Q: What does ML-DFT-r2SCAN give for pyrochlore Dy2Ge2O7?
A: The mean phonon frequency is 382 cm-1.

Task: estimate the ML-r²SCAN+U result for CaMn(SO4)2 in No. 147.
Answer: mean phonon frequency 483 cm-1

Task: estimate the ML-DFT-r2SCAN result for Fe5Ge2 in Ibam.
Answer: mean phonon frequency 189 cm-1

Q: What does ML-r²SCAN+U give for Zn6MnO8 in No. 225?
A: The mean phonon frequency is 319 cm-1.

Q: What does ML-r²SCAN+U give for CrV2O2F4 in Pmn21?
A: The mean phonon frequency is 337 cm-1.

Q: What does ML-DFT-r2SCAN give for Dy2Zr2O7 in No. 227?
A: The mean phonon frequency is 321 cm-1.

Q: What does ML-DFT-r2SCAN give for SrCaTa2V2O12 in P-1?
A: The mean phonon frequency is 376 cm-1.

Q: What does ML-r²SCAN+rVV10 give for C9H9Br2GaN2 in No. 12?
A: The mean phonon frequency is 1065 cm-1.

Q: What does ML-DFT-r2SCAN give for NdGdO3 in No. 62?
A: The mean phonon frequency is 274 cm-1.

Task: estimate the ML-DFT-r2SCAN result for GdScV2O8 in I-4m2.
Answer: mean phonon frequency 387 cm-1

Task: estimate the ML-r²SCAN+rVV10 result for EuGd2S4 in No. 122.
Answer: mean phonon frequency 172 cm-1

Task: estimate the ML-r²SCAN+rVV10 result for HfHKN2 in P212121.
Answer: mean phonon frequency 567 cm-1

Q: What does ML-DFT-r2SCAN give for MgAg2Sb in No. 123?
A: The mean phonon frequency is 110 cm-1.

Q: What does ML-DFT-r2SCAN give for YAsS in No. 62?
A: The mean phonon frequency is 181 cm-1.

Task: estimate the ML-DFT-r2SCAN result for La4Cu4O4Te3Hg in No. 99.
Answer: mean phonon frequency 167 cm-1

Task: estimate the ML-DFT-r2SCAN result for LaNiGe in No. 129.
Answer: mean phonon frequency 127 cm-1

Task: estimate the ML-DFT-r2SCAN result for Zr2Nb4In3C3 in No. 15.
Answer: mean phonon frequency 265 cm-1

Q: What does ML-DFT-r2SCAN give for CrGe in P213?
A: The mean phonon frequency is 173 cm-1.

Task: estimate the ML-DFT-r2SCAN result for Ra3W2O9 in No. 15.
Answer: mean phonon frequency 313 cm-1

Q: What does ML-DFT-r2SCAN give for RhCr5Se8 in No. 10?
A: The mean phonon frequency is 171 cm-1.

Task: estimate the ML-DFT-r2SCAN result for BaGaPO in P63mc.
Answer: mean phonon frequency 227 cm-1

Q: What does ML-DFT-r2SCAN give for Rb2BiNbO6 in No. 38?
A: The mean phonon frequency is 280 cm-1.

Task: estimate the ML-DFT-r2SCAN result for scotlandite (PbSO3).
Answer: mean phonon frequency 361 cm-1

Task: estimate the ML-DFT-r2SCAN result for Hf4AgBi5Pb6S22 in No. 2.
Answer: mean phonon frequency 155 cm-1

Q: What does ML-r²SCAN+rVV10 give for Ti2Sb2S7 in Imm2?
A: The mean phonon frequency is 214 cm-1.

Task: estimate the ML-r²SCAN+rVV10 result for RaIn4Ga2GeSe8 in Pmn21.
Answer: mean phonon frequency 126 cm-1

Task: estimate the ML-DFT-r2SCAN result for PdS in No. 84.
Answer: mean phonon frequency 233 cm-1

Task: estimate the ML-r²SCAN+U+rVV10 result for K3CdBr5 in I4/mcm.
Answer: mean phonon frequency 90 cm-1

Q: What does ML-DFT-r2SCAN give for YNaS2 in No. 62?
A: The mean phonon frequency is 184 cm-1.

Task: estimate the ML-DFT-r2SCAN result for Nb2RhCu in No. 123.
Answer: mean phonon frequency 159 cm-1

Q: What does ML-DFT-r2SCAN give for V6Co7 in R-3m?
A: The mean phonon frequency is 209 cm-1.

Q: What does ML-DFT-r2SCAN give for Ir3Si4 in Pnma?
A: The mean phonon frequency is 256 cm-1.